Surrogate-model predictions

Within ML-estimated r2SCAN+rVV10, a LaCd(100) (Pm-3m)/Li(110) (Im-3m) stack is found to have a work per unit area to separate the interface into two free surfaces of 1.4 J m⁻². a LaMg₂(111) (Fd-3m)/Ir₃Si(101) (I4/mcm) stack was studied in ML-estimated r2SCAN+rVV10, where its work per unit area to separate the interface into two free surfaces equals 3.7 J m⁻².